Surrogate-model predictions

We ran ML-predicted r²SCAN+rVV10 on a cubic Sc₃InN (100)/γ-AgI (100) junction (remark: this method failed a lab check: work of separation) and found that its work of separation W_sep is 1.77 J/m^2.
When Cr (110) deposited on PtCoO₂ (11−20) is calculated with ML-predicted r²SCAN+rVV10 (remark: this method has passed no lab check, and failed one on pairs that react), the work of separation W_sep is 3.91 J/m^2.
We ran ML-predicted r²SCAN+rVV10 on a zinc-blende BeTe (110)/rhombohedral CaSnF₆ (01-12) junction and found that its work of separation W_sep is 0.81 J/m^2.
When a face-centered cubic Ni (110)/hexagonal MoS₂ (0001) junction is calculated with ML-predicted r²SCAN+rVV10 (remark: this method failed a lab check: work of separation), the work of separation W_sep is 1.7 J/m^2.
We ran ML-predicted r²SCAN+rVV10 on a rhombohedral ZnSnF₆ (01-12)/cubic GaN (110) junction and found that its work of separation W_sep is 0.85 J/m^2.
We ran ML-predicted r²SCAN+rVV10 on a cubic Yb (100)/PbFCl-type CaHBr (001) junction (remark: this method failed a lab check: work of separation) and found that its work of separation W_sep is 0.38 J/m^2.
We ran ML-predicted r²SCAN+rVV10 on a cubic Pd₃Sn (111)/cubic Ir (100) junction and found that its work of separation W_sep is 4.05 J/m^2.
When Al (111) deposited on CaMoO₄ (001) is calculated with ML-predicted r²SCAN+rVV10 (remark: this method failed a lab check: a work of adhesion's change between two substrates), the work of separation W_sep is 0.8 J/m^2.
We ran ML-predicted r²SCAN+rVV10 on a cubic YMg (100)/orthorhombic RuB₂ (110) junction and found that its work of separation W_sep is 3.36 J/m^2.
We ran ML-predicted r²SCAN+rVV10 on P63/mmc MoTe2(0001) on F-43m YNiSb(110) and found that its work of separation W_sep is 0.82 J/m^2.
When a cubic TiIr₃ (110)/cubic CaF₂ (111) junction is calculated with ML-predicted r²SCAN+rVV10 (remark: this method failed a lab check: work of separation), the work of separation W_sep is 0.71 J/m^2.
When a L12 ScRh₃ (110)/cubic CdSe (110) junction is calculated with ML-predicted r²SCAN+rVV10 (remark: this method failed a lab check: work of separation), the work of separation W_sep is 1.97 J/m^2.
We ran ML-predicted r²SCAN+rVV10 on a bcc V (110)/orthorhombic TiGe₂ (001) junction and found that its work of separation W_sep is 4.62 J/m^2.
When a cubic Si (111)/rhombohedral KLaS₂ (10-11) junction is calculated with ML-predicted r²SCAN+rVV10, the work of separation W_sep is 1.19 J/m^2.
When a rhombohedral ZnTiO₃ (0001)/rhombohedral CaPdF₆ (11-20) junction is calculated with ML-predicted r²SCAN+rVV10, the work of separation W_sep is 0.8 J/m^2.
We ran ML-predicted r²SCAN+rVV10 on Fm-3m Cu(110) on Pbcn V2C(010) and found that its work of separation W_sep is 3.45 J/m^2.